Surrogate-model predictions

Crystal  Space group  Case  Method  Remark  Result
bixbyite In2O3  Ia-3  Li on In's site next to Si on In's site  ML-HSE06  shallow levels aren't counted  location of ε(+1/0) above the valence band edge 0.97 eV
4H-SiC  P63mc  first-neighbour pair formed by one Na atom in an interstitial position and substitutional C on the Si site  ML-predicted HSE06  -  binding energy evaluated at the conduction band's bottom 0.67 eV
GaP  -  Sb_i, q = -1, zinc-blende  ML-r2SCAN  -  migration enthalpy 0.86 eV
zincite (ZnO)  -  Na_Zn-Cr_i pair  ML-HSE06  -  binding energy associated with Na_Zn(-1) + Cr_i(+2) → Na_Zn–Cr_i(+1) 1.46 eV
zinc-blende InP  F-43m  first-neighbour pair formed by the In vacancy and a single W atom replacing In  surrogate HSE06  shallow levels aren't counted  E(0/-1) − E_VBM 1.24 eV
zinc-blende CdTe  F-43m  Hf on Cd's site next to O on Te's site  ML-HSE06  shallow levels aren't counted  transition level for +2/0 relative to the VBM 1.38 eV
SnO  -  Ge(i) carrying total charge +2, tetragonal  ML-estimated HSE06  -  activation energy for migration 0.97 eV
anatase TiO2  -  nearest-neighbor pair of a F atom at an interstitial site and a N atom occupying an O site  ML-estimated HSE06  -  association energy for N_O(-1) + F_i(-1) → N_O–F_i(-2) -0.01 eV
rutile SnO2  P42/mnm  complex of one Al atom in place of a host Sn atom and Se at a site normally held by O at nearest-neighbour separation  ML-predicted HSE06  shallow levels aren't counted  +5/+3 thermodynamic level below the CBM 2.42 eV
cubic BN  -  Cu atom occupying a B site next to substitutional Ga on the N sublattice  estimated HSE06  shallow levels aren't counted  energy of the +2/+1 transition above the valence band top 1.03 eV
TiN  -  Zr_N-V_N pair, rock-salt  ML-r2SCAN  -  energy barrier for diffusion (excluding formation) 4.26 eV
wurtzite GaN  -  Br substituting for N next to Sn at a Ga site  ML-predicted HSE06  -  binding energy (positive if they attract) (Br_N(+2) + Sn_Ga(+1) → Br_N–Sn_Ga(+3)) -1.36 eV
zinc-blende GaAs  F-43m  carbon substituting for arsenic paired with strontium substituting for gallium  surrogate HSE06  -  stabilization energy of the pair in C_As(-1) + Sr_Ga(+1) → C_As–Sr_Ga(0) 0.76 eV
Cu2O  -  interstitially diffusing N, q = -3, cuprite  estimated r2SCAN  -  rate-limiting migration barrier 1.11 eV
In0.5Ga0.5As, with In and Ga in alternate (001) planes (the real alloy is mostly random)  -  Sc at a site normally held by In paired with the Sn-on-Ga substitution at nearest-neighbour distance  ML-estimated HSE06  -  binding energy (positive if they attract) (between neutral defects) 0 eV
diamond cubic Si  Fd-3m  Co on Si's site next to interstitial Co  surrogate HSE06  -  binding energy associated with Co_Si(0) + Co_i(+1) → Co_Si–Co_i(+1) 0.52 eV
2H-WS2  P63/mmc  Hf on W's site next to a vacancy of W  ML-estimated HSE06  shallow levels aren't counted  ε(-1/-2) − E_V 0.65 eV
fluorite CaF2  -  interstitial Zr atoms [+4]  ML-estimated r2SCAN  -  migration barrier 2.91 eV
Si2N2O  Cmc21  Cl at a site normally held by O next to S occupying one N site  estimated HSE06  -  fixed-charge binding energy (q = +2) -0.52 eV
monoclinic ZrO2  -  Ba on the Zr sublattice as a nearest neighbour of the Sr-on-Zr substitution  surrogate HSE06  -  binding energy for Ba_Zr(0) + Sr_Zr(0) → Ba_Zr–Sr_Zr(0) 1.54 eV
α-quartz SiO2  -  complex of Ga at a site normally held by Si and one C atom in an interstitial position at nearest-neighbour separation  ML-estimated HSE06  -  binding energy (positive if they attract) (between neutral defects) 3.86 eV
θ-Al2O3  -  potassium on the aluminum site paired with a manganese atom at an interstitial site  surrogate HSE06  -  binding energy, neutral complex from neutral partners 6.47 eV
HfO2  P21/c  Ru(i) with charge +4, monoclinic  ML-predicted HSE06  -  hopping barrier for long-range diffusion 3.23 eV
diamond (C)  -  B on C's site next to a vacancy of C  surrogate HSE06  -  charge-conserving binding energy for B_C(-1) + v_C(-2) → B_C–v_C(-3) 1.3 eV